ML-r²SCAN+rVV10 with HSE06 band edges predicts that PdS2 monolayer contacted by PtTe (remark: this method failed a lab check) has an electron barrier of 0.83 eV.

ML-r²SCAN+rVV10 with HSE06 band edges gives α-In2Se3 monolayer (tetrahedral In down) contacted by AuAl2 (111) (remark: this method failed a lab check) an electron barrier of 0.15 eV.